Surrogate-model predictions

compound, symmetry, case, method, remark, result
monoclinic HfO2, -, Cd substituting for Hf and a single N interstitial on neighbouring sites, estimated HSE06, shallow levels aren't counted, ε(+3/+1) measured down from the conduction band edge 5.2 eV
3C-SiC, -, H on the Si sublattice and a single Ga atom replacing C on neighbouring sites, ML-predicted HSE06, -, "binding energy, neutral complex from neutral partners 3.63 eV"
hexagonal GaN, -, complex of substitutional Ti on the Ga site and a single Ag atom replacing Ga at nearest-neighbour separation, ML-estimated HSE06, shallow levels aren't counted, transition level above valence band (0/-1) 1.15 eV
alpha-Al2O3, R-3c, interstitial Cu next to interstitial Cu, ML-predicted HSE06, shallow levels aren't counted, (+5/+4) level measured from the valence band maximum 0.22 eV
diamond cubic Si, Fd-3m, 1NN complex of a single Fe interstitial with an interstitial Fe atom, ML-predicted HSE06, -, energy released by the reaction Fe_i(0) + Fe_i(+1) → Fe_i–Fe_i(+1) 0.34 eV